Q: What does ML-HSE06 with spin–orbit coupling give for the AlAs0.75Sb0.25/In0.9375Al0.0625As0.875P0.125 heterojunction, pseudomorphic on In0.375Al0.625As(001) (remark: this method failed a lab check)?
A: The Ec(second layer) - Ec(first layer) is -0.7 eV.

Task: estimate the ML-HSE06 with spin–orbit coupling result for the In0.375Ga0.625As0.8125Sb0.1875/ZnTe heterojunction, pseudomorphic on GaSb(001) (remark: this method failed a lab check).
Answer: Ec(second layer) - Ec(first layer) 1.4 eV

Q: What does ML-HSE06 with spin–orbit coupling give for the InAs/In0.1875Al0.3125Ga0.5As heterojunction, pseudomorphic on GaSb(001) (remark: this method failed a lab check)?
A: The Ec(second layer) - Ec(first layer) is 0.5 eV.

Q: What does ML-HSE06 with spin–orbit coupling give for the In0.1875Ga0.8125As0.75P0.25/In0.625Al0.125Ga0.25As0.5P0.5 heterojunction, pseudomorphic on GaP(001) (remark: this method failed a lab check)?
A: The Ec(second layer) - Ec(first layer) is -0.2 eV.